Approximate values: calculated results with some random noise added.

In this work, the interface segregation energy with respect to a bulk-like site in Si0.5Ge0.5 for Cu_i at the Si0.5Ge0.5/Si(001) heterointerface (2D concentration of 0.84×10¹⁴ atoms per cm²) (remark: another sort of site lies lower; the alloy is an ordered stand-in) at the approximate DFT-r2SCAN level is about -0.3 eV.
According to approximate DFT-HSE06, the migration barrier height along [0 0 1] for Nb migration by the vacancy mechanism in SnO2 (P42/mnm, rutile, on Sn's site, paired with a vacancy of Sn, charge -3) equals 3.8 eV.
We consider the YPd3–O-terminated diamond(100) interface (remark: this method failed its lab check), for which the approximate r2SCAN with HSE06 band edges EF − Ev at the interface is about 1.22 eV.
For the (C_O–Si_Hf) defect complex in ordered Hf0.5Zr0.5O2 (Pc, monoclinic, ordered alloy phase), the metastable (3+/4+) thermodynamic transition level above the valence band edge expected from approximate DFT-HSE06 is about 2.92 eV.
For Sb for Si in plane 1 (site 1, with 1 Ti, 2 Ge and 2 Si as neighbours) at a contact of amorphous Ti0.50(Si,Ge)0.50 on Si0.5Ge0.5, wide sample 3, we find the approximate r2SCAN (VASP, relaxed) segregation energy relative to the bulk to be about -0.5 eV.
Evaluating the complex binding energy (> 0 is attractive) for neutral pair from neutral constituents for the (Hf_In–H_i) defect complex in IGZO (P2/m, monoclinic, ordered alloy phase) with approximate DFT-HSE06 gives about 0.2 eV.
At the approximate DFT-HSE06 level, the complex binding energy (> 0 is attractive) for neutral pair from neutral constituents for a complex of vanadium at the silicon position and a carbon-site vacancy in 4H-silicon carbide is 2.18 eV.
With approximate DFT-HSE06, the interface segregation energy with respect to a bulk-like site in Si0.75Ge0.25 for Cu_i at the Si0.75Ge0.25/Si(110) heterointerface (2D concentration of 1.19×10¹⁴ atoms per cm²) (remark: the alloy is an ordered stand-in) is about -0.1 eV.
For trigonal Te(10-10)/monoclinic MgV2O6(001), the conduction band discontinuity ΔEc (positive if higher in Te) at the approximate r2SCAN+rVV10 with HSE06 band edges level of theory is -0.21 eV.
Turning to the (In_Si–P_Si) defect complex in diamond cubic silicon (Fd-3m, cubic), the approximate DFT-HSE06 complex binding energy (> 0 is attractive) for neutral pair from neutral constituents amounts to 1.93 eV.
In the case of a Σ27(115) grain boundary in Rh with B in hole 1, the average segregation energy per defect from approximate DFT-r2SCAN is -0.94 eV.
